Within ML-DFT-r2SCAN, As2O5 (P4_2/n) is found to have an electronic permittivity by r2SCAN of 3.48.

Within ML-DFT-r2SCAN, LiGdHfO4 (Cm) is found to have a formation energy of -3.42 eV/atom.

Tl4Pa2Se11 (P-1) was studied in ML-r2SCAN+rVV10, where its electron effective mass equals 7.8 m_e.

PtTe/1L-PtTe2 was studied in ML-r2SCAN+rVV10, where its unrelaxed work of separation equals 0.45 J/m².

Within ML-r2SCAN+U, TiBiO2 (R-3m) is found to have an estimated band gap of 0.00 eV.

Eu2Ti2SnC3O12 (C2/m) was studied in ML-r2SCAN+U, where its mean linear thermal expansion at 300 K equals 10.6 ppm/K.

Within ML-DFT-r2SCAN, amorphous HfO2 with a Tc3Sc overlayer (remark: a learned potential made the glass) is found to have a unrelaxed work of separation of 3.57 J/m².

Within ML-r2SCAN+U, GaFeSeO6 (P-31c) is found to have an electron effective mass of 4.4 m_e.

monolayer SnS2 on MoSi2(110) was studied in ML-r2SCAN+rVV10, where its unrelaxed work of separation equals 2.64 J/m².

A (111)-oriented surface of Pd3Pb (Pm-3m) was studied in ML-RPBE, where its adsorption energy of H by RPBE equals -0.52 eV.

Pt(001) on V-ended SrVO3(001) (cubic perovskite structure) was studied in ML-r2SCAN+rVV10 (remark: this method failed a lab check), where its work of separation equals 1.68 J/m².

LaMgRu2Ge2 (P4mm) was studied in ML-DFT-r2SCAN, where its plasma frequency equals 2.92 eV.

Substitutional Ni on the Zn site in K2Zn(H2P2O7)2·2H2O (P-1) was studied in ML-DD-RSH-CAM (remark: further charges may be stable), where its transition level above valence band (+1/0) equals 3.08 eV.

amorphous Si39B32Y29 oxide was studied in ML-r2SCAN+rVV10 (remark: a learned potential made the glass), where its formation energy equals -3.11 eV/atom.

Nd3TmTi3PdO14 (Fddd) was studied in ML-DFT-r2SCAN, where its hole mass equals 2.84 m_e.

Within ML-r2SCAN with HSE06 band edges, 4H-SiC (0001) covered by NiP (remark: this method failed a lab check) is found to have an electron barrier of 1.20 eV.